Machine-learning estimates for materials that may not exist (not simulated directly).

We ran ML-HSE06 on melt-quenched amorphous AlMgYTaOx (Al:Mg:Y:Ta = 63:19:11:7) (remark: a learned potential made the glass) and found that its estimated electronic band gap taking tail states into account is 5.18 eV. When a (001)-oriented surface of ScZr2Ir3 (P4/mmm) is calculated with ML-RPBE, the ΔE_Cl (RPBE) is -2.37 eV. We ran ML-r²SCAN+rVV10 on a neutral vacancy on the Si sublattice in RbDySiS4 (Pnma) (μ_Si at the Si-rich limit) and found that its E_f is 4.65 eV. When CsMn(CO3)2 (P-1) is calculated with ML-r²SCAN+U and HSE06, the static dielectric constant is 7.2.